# Output of a DFT surrogate

Calculations on interstitial P in Ca2SiO4 (I4/mmm) with an ML model of the study of a defect (r²SCAN, against HSE06's band edges) (remark: further charges may be stable) yield a defect's formation energy in mid-gap, under the growth that favours it of 7.0 eV.
Calculations on vanadium incorporated on the Ca sublattice in orthorhombic Ca2Ge (Pnma, no. 62) (defect formation energy minimized over growth conditions) with ML-r²SCAN with HSE06 band edges (remark: further charges may be stable) yield a formation energy with Fermi level in mid gap of 1.3 eV.
With ML-r²SCAN+rVV10 with HSE06 band edges, we obtain for Li on Mg's site in MgZnTe2 (P-4m2) (in the growth that favours it most) (remark: further charges may be stable) a formation energy with Fermi level in mid gap of 0.0 eV.
With ML-r²SCAN with HSE06 band edges, we obtain for S incorporated on the Se sublattice (SSe) in monoclinic CuYSe2 (C2/m, no. 12) (defect formation energy minimized over growth conditions) (remark: further charges may be stable) a formation energy with Fermi level in mid gap of 0.3 eV.